## KRbNd₂P₈O₂₄ [Pc]
ML-DFT-r2SCAN results
max. longitudinal piezo coefficient d: 4.8 pC/N